Estimates only: a machine-learned model predicted what each named method would give, and no value below is a calculation or measurement. Some random noise has been added.

In this work, the work of separation (relaxed, with the impurity staying on whichever surface gives the lower energy) for the Ir(111)/delafossite-type PtCoO2(01-12) boundary decorated with 4.3e14 N atoms per square centimetre (remark: not checked against measurements) at the ML-r2SCAN level is 1.2 J/m².
Entry for B-ended ZrB2(0001) (aluminium diboride structure) coated with RuAl(110), with 4.2e14 atoms/cm² of Ti at the boundary (remark: this method has passed no lab check, and failed one on pairs that react): ML-r2SCAN+rVV10 work of separation (relaxed separated slabs minus the joined interface, per unit area, with the impurity on its preferred side) = about 3.3 J/m2.
In this work, the relaxed work of separation (cost per unit area of detaching the film, with the impurity on the more favourable face) for Pb(111) bonded to Nb-ended aluminium diboride-type NbB2(0001) with 6.7e14 F atoms per square centimetre in between (remark: not checked against measurements) at the ML-r2SCAN level is about 0.7 J/m².
In this work, the work of separation (relaxed separated slabs minus the joined interface, per unit area, with the impurity on its preferred side) for Rh(111) in contact with SiO2(111) (α-cristobalite structure) across an interface containing 3.8 atoms/nm² of Al (remark: this method failed a lab check: a work of adhesion's change between two substrates) at the ML-r2SCAN+rVV10 level is 2.08 J/m².
Method: ML-r2SCAN+rVV10; property: relaxed work of separation; structure: the Na(110)/B-ended ZrB2(0001) (aluminium diboride structure) boundary decorated with S at an areal density of 7.7 nm^-2 (remark: this method has passed no lab check, and failed one on pairs that react); value: 0.7 J/m2.
Method: ML-r2SCAN+rVV10; property: work of separation after relaxation; structure: an interface holding 10.4 atoms/nm² of Mg between Cu(001) and MoB(112) (α-MoB structure) (remark: this method has passed no lab check, and failed one on pairs that react); value: 2.8 J/m².
According to ML-r2SCAN+rVV10, the relaxed film-substrate work of separation for wurtzite-type GaN(10-10) coated with Nb(110), with an amount of Cr equivalent to 1/4 ML at the boundary (remark: this method failed its lab check) equals 2.99 J/m2.
At the ML-r2SCAN+rVV10 level, the relaxed interfacial work of separation for baddeleyite-type ZrO2(-111) covered first with C at a dose of 1.3e15 cm^-2 and then with Tl(0001) (remark: this method failed a lab check: a work of adhesion's change between two substrates) is about 0.2 J/m2.
Checked the ML-r2SCAN+rVV10 relaxed adhesion energy (work per area to split the interface, minimized over which surface keeps the impurity) for Co(0001) on WSi2(001) (molybdenum disilicide structure) with 1/2 ML of Cl between them (remark: this method has passed no lab check, and failed one on pairs that react) and got 0.8 J/m².
Note that the ML-r2SCAN relaxed work of separation (impurity left on the energetically preferred surface) for the Ag(111)/Ca-ended orthorhombic perovskite-type CaSnO3(010) boundary decorated with 1.2e15 Mg atoms per square centimetre (remark: not checked against measurements) is 1.2 J/m2.
Note that the ML-r2SCAN+rVV10 relaxed interfacial work of separation for OsO2(101) (rutile structure) covered first with Al at 0.92 monolayer coverage and then with Ag(111) (remark: this method has passed no lab check, and failed one on pairs that react) is about 2.4 J/m2.
With exchange and correlation described by ML-r2SCAN+rVV10, the relaxed work of separation (impurity left on the energetically preferred surface) for Rh(111) on MgF2(101) (rutile structure) with 1.2e15 B atoms per square centimetre where the two meet (remark: this method failed a lab check: a work of adhesion's change between two substrates) is 0.5 J/m².
For Al(111) bonded to β-silicon nitride-type Si3N4(10-10) with S at an areal density of 10.2 nm^-2 in between (remark: not checked against measurements), we find the ML-r2SCAN relaxed separation work to be about 1.4 J/m².
Based on ML-r2SCAN, the film-substrate work of separation (including relaxation, with the impurity remaining on the surface where it is more stable) for Hf(0001) on rock salt-type LiCl(001) with C at an areal density of 4.7 nm^-2 where the two meet (remark: not checked against measurements) is estimated at 0.7 J/m².
Going by ML-r2SCAN, the film-substrate work of separation (including relaxation, with the impurity remaining on the surface where it is more stable) for V(110) deposited over 1/3 ML of S on HfC(110) (rock salt structure) (remark: not checked against measurements) should be 3.4 J/m².
Here the relaxed separation work for the Pt(111)/PtCoO2(01-12) (delafossite structure) interface with S at a coverage of 0.67 ML (remark: not checked against measurements) is given by ML-r2SCAN as 0.8 J/m2.
If ML-r2SCAN is used for an overlayer of Co(0001) on SiO2(101) (α-cristobalite structure) with 2.4e14 H atoms per square centimetre at the buried interface (remark: not checked against measurements), the resulting interfacial work of separation (both surfaces relaxed, impurity retained by the one that binds it more strongly) is about 0.03 J/m².
In the ML-r2SCAN description of a film of Ru(0001) on Zr-ended ZrB2(0001) (aluminium diboride structure) with 11.5 atoms/nm² of H at the interface (remark: not checked against measurements), the relaxed adhesion energy (work per area to split the interface, minimized over which surface keeps the impurity) is 2.3 J/m2.
